Estimated by a model fitted to DFT

{"formula": "cubic Mo(110)/cubic NbRuSb(110) stack", "xc": "surrogate r2SCAN+rVV10", "remark": "this method failed a lab check: work of separation", "work of separation [J/m2]": 4.55}
{"formula": "tetragonal RuO2(110)/cubic ThN(100) stack", "xc": "surrogate r2SCAN+rVV10", "work of separation [J/m2]": 4.51}
{"formula": "C2/m CoGe(001) on R-3m Sr3V2O8(01-12)", "xc": "surrogate r2SCAN+rVV10", "remark": "this method failed a lab check: work of separation", "work of separation [J/m2]": 1.48}
{"formula": "cubic SrPd2(100)/hexagonal ZrB2(11-20) stack", "xc": "surrogate r2SCAN+rVV10", "work of separation [J/m2]": 3.04}
{"formula": "cubic LiGa(111)/cubic YSb(100) stack", "xc": "surrogate r2SCAN+rVV10", "work of separation [J/m2]": 0.71}
{"formula": "cubic LiH(100)/tetragonal Cu2ZnSnS4(001) stack", "xc": "surrogate r2SCAN+rVV10", "work of separation [J/m2]": 0.71}
{"formula": "Na(110) on CaWO4(001) (scheelite structure)", "xc": "surrogate r2SCAN+rVV10", "remark": "this method failed a lab check: a work of adhesion's change between two substrates", "work of separation [J/m2]": 0.53}
{"formula": "cubic InSb(110)/cubic Na2S(110) stack", "xc": "surrogate r2SCAN+rVV10", "work of separation [J/m2]": 0.8}
{"formula": "Nb(110)/V2O5(001) interface", "xc": "surrogate r2SCAN+rVV10", "remark": "this method failed a lab check: a work of adhesion's change between two substrates", "work of separation [J/m2]": 3.31}
{"formula": "P4/mmm Sr2Nb5O9(001) on Cmce CoGe2(110)", "xc": "surrogate r2SCAN+rVV10", "work of separation [J/m2]": 1.81}
{"formula": "cubic LaCd(110)/hexagonal YSi2(10-11) stack", "xc": "surrogate r2SCAN+rVV10", "work of separation [J/m2]": 2.05}
{"formula": "Fd-3m YPt2(100) on P63/mmc MoS2(0001)", "xc": "surrogate r2SCAN+rVV10", "remark": "this method failed a lab check: work of separation", "work of separation [J/m2]": 1.27}
{"formula": "hexagonal NbGe2(10-11)/tetragonal FePt(001) stack", "xc": "surrogate r2SCAN+rVV10", "work of separation [J/m2]": 4.1}
{"formula": "cubic Fe3Al(111)/hexagonal HfB2(0001) stack", "xc": "surrogate r2SCAN+rVV10", "work of separation [J/m2]": 4.44}
{"formula": "tetragonal BiOI(001)/tetragonal PbTiO3(100) stack", "xc": "surrogate r2SCAN+rVV10", "work of separation [J/m2]": 0.47}
{"formula": "Pm-3m Fe4N(100) on I41md NbP(001)", "xc": "surrogate r2SCAN+rVV10", "work of separation [J/m2]": 4.3}
{"formula": "cubic SrHg(100)/hexagonal Co(10-11) stack", "xc": "surrogate r2SCAN+rVV10", "work of separation [J/m2]": 2.3}
{"formula": "tetragonal In(101)/rhombohedral MgCN2(11-20) stack", "xc": "surrogate r2SCAN+rVV10", "remark": "this method failed a lab check: work of separation", "work of separation [J/m2]": 0.41}
{"formula": "TiSi2(021) [Cmcm]/tetragonal CuBS2(101) stack", "xc": "surrogate r2SCAN+rVV10", "remark": "this method failed a lab check: work of separation", "work of separation [J/m2]": 1.59}
{"formula": "cubic Sr3SnO(110)/cubic Ag(111) stack", "xc": "surrogate r2SCAN+rVV10", "work of separation [J/m2]": 1.04}
{"formula": "Pb(111)/LaOCl(001) interface", "xc": "surrogate r2SCAN+rVV10", "remark": "this method failed a lab check: a work of adhesion's change between two substrates", "work of separation [J/m2]": 0.29}
{"formula": "hexagonal Nb5N6(10-12)/tetragonal GeO2(101) stack", "xc": "surrogate r2SCAN+rVV10", "remark": "this method failed a lab check: work of separation", "work of separation [J/m2]": 1.91}
{"formula": "orthorhombic Co2Si(100)/cubic Ca(100) stack", "xc": "surrogate r2SCAN+rVV10", "work of separation [J/m2]": 2.66}
{"formula": "hexagonal Pd2Ge(10-10)/cubic YAg(111) stack", "xc": "surrogate r2SCAN+rVV10", "work of separation [J/m2]": 3.2}